| compound | space group | method | r²SCAN orientation-averaged coefficient of linear thermal expansion at room temperature [×10⁻⁶ K⁻¹] |
|---|---|---|---|
| InBi2N3 | F-43m, #216 | ML-r2SCAN, quasi-harmonic to first order | 5 |